Estimates, from a fitted model

Columns: ML-estimated mean atomic volume [Å³]; ML-estimated thermal conductivity [W/(m K)]; ML-estimated shear modulus μ [GPa]; ML-estimated fusion temperature [K]
Rb5H4PO3N2F3 is 16.55 0.59 9.7 684
Sr2HN is 19.74 2.72 32.0 1407
Be2ZnS2 is 14.79 6.1 51 1496
BaAg4Ge2S7 (Cc, No. 9) is 22.9 0.278 16.4 1127
CoPt2S4 is 16.88 7.5 45.8 1349
Pr7PSe8Cu4 is 23.3 1.32 35.2 1644
Nd3Mg0.5SiO0.08S6.92 is 22.0 1.01 32.3 1612
SrCu2As2O8 is 13.36 2.60 27.5 1373